A fitted model's guesses for real and hypothetical materials (not calculations):

[ML-r²SCAN+rVV10] TlCd₂AgS₄ (Cmmm): shear modulus G = 27.0 GPa
[ML-r²SCAN+rVV10] V₂MgSe₂Te₄ (C2/m): shear modulus G = 16.5 GPa
[ML-r²SCAN+U] CsNa7Fe2Rh2O12 (R3): shear modulus G = 35.7 GPa
[ML-r²SCAN+rVV10] Ga₁₄InAlSb₈As₈ (Pm): shear modulus G = 37.6 GPa
[ML-DFT-r2SCAN] La4Nd12Te3Se2O19 (P2/c): shear modulus G = 38.5 GPa
[ML-DFT-r2SCAN] Cu₃Sc₂Y₂CsS₈ (P2₁/m): shear modulus G = 32.4 GPa
[ML-r²SCAN+rVV10] CeO₂F₂ (P3m1): shear modulus G = 24.0 GPa
[ML-DFT-r2SCAN] Re₆P₉Os₂Pt₃ (P4/mmm): shear modulus G = 113 GPa
[ML-r²SCAN+rVV10] AgTh₂Si (R3m): shear modulus G = 29.5 GPa
[ML-r²SCAN+rVV10] La₃AsSe₃ (Pm): shear modulus G = 31.9 GPa
[ML-DFT-r2SCAN] Cd₂MgSe₂S (Cc): shear modulus G = 16.6 GPa
[ML-r²SCAN+rVV10] BiSn₂CuLa₅ (P1̄): shear modulus G = 23.1 GPa
[ML-DFT-r2SCAN] Pd₂Mg₂N₃ (C2/m): shear modulus G = 48.4 GPa
[ML-DFT-r2SCAN] Co₃FeHf₁₁Si₃ (C2/m): shear modulus G = 66 GPa
[ML-DFT-PBEsol] Ga₈Gd₁₆O₃₅ (P1): shear modulus G = 59 GPa
[ML-DFT-r2SCAN] In₂Lu (Imma): shear modulus G = 29.6 GPa
[ML-DFT-r2SCAN] Al₄RuLu (Cmcm): shear modulus G = 57 GPa
[ML-DFT-r2SCAN] Sc4Mg11Si (P21/m): shear modulus G = 23.6 GPa
[ML-r²SCAN+rVV10] Y₂BF₉ (P2₁/m): shear modulus G = 38.0 GPa
[ML-DFT-r2SCAN] NiCrGe₂ (P2₁): shear modulus G = 61 GPa
[ML-DFT-r2SCAN] ZnInAsSe4 (Imma): shear modulus G = 24.0 GPa
[ML-DFT-r2SCAN] GaSr₂Ge (Amm2): shear modulus G = 30.3 GPa
[ML-r²SCAN+rVV10] Ga₈Sr₈Te₈Se₃S₉ (P3̄m1): shear modulus G = 18.1 GPa
[ML-DFT-r2SCAN] AlIr₈ (Cmmm): shear modulus G = 187 GPa